1. Ti5Si3(10-10) (P63/mcm) on MgCl2(0001) (P-3m1): ML-r²SCAN+rVV10 (remark: this method failed a lab check) interface separation energy 0.36 J/m²
2. AlTi4N3(0001) (P63/mmc) on RbH(100) (Fm-3m): ML-r²SCAN+rVV10 (remark: this method failed a lab check) interface separation energy 1.12 J/m²
3. As2S3(010) (P21/c) on ZnSnAs2(110) (I-42d), lattice match 2: ML-r²SCAN+rVV10 (remark: this method failed a lab check) interface separation energy 0.33 J/m²
4. TaO2(100) (P42/mnm) on ZnS(110) (F-43m): ML-r²SCAN+rVV10 (remark: this method failed a lab check) interface separation energy 0.54 J/m²
5. V3B2(201) (P4/mbm) on NbBO4(110) (I41/amd): ML-r²SCAN+rVV10 (remark: this method failed a lab check) interface separation energy 2.60 J/m²
6. TiSi2(010) (Cmcm) on RbTbS2(10-14) (R-3m): ML-r²SCAN+rVV10 (remark: this method failed a lab check) interface separation energy 0.95 J/m²
7. Pt(111) (Fm-3m) on HgIn(11-20) (R-3m), lattice match 3: ML-r²SCAN+rVV10 (remark: this method failed a lab check) interface separation energy 2.90 J/m²
8. YAg(110) (Pm-3m) on LaOS(201) (Cmce): ML-r²SCAN+rVV10 (remark: this method failed a lab check) interface separation energy 2.20 J/m²
9. Mo5Si3(110) (I4/mcm) on MgO(100) (Fm-3m): ML-r²SCAN+rVV10 (remark: this method failed a lab check) interface separation energy 1.00 J/m²
10. Nb3Te(111) (Pm-3n) on Ag3PO4(110) (P-43n): ML-r²SCAN+rVV10 (remark: this method failed a lab check) interface separation energy 3.39 J/m²
11. NbN(10-10) (P-6m2) on CuGaSe2(110) (I-42d), lattice match 2: ML-r²SCAN+rVV10 (remark: this method failed a lab check) interface separation energy 0.53 J/m²
12. YH2(111) (Fm-3m) on AlAs(110) (F-43m): ML-r²SCAN+rVV10 (remark: this method failed a lab check) interface separation energy 1.27 J/m²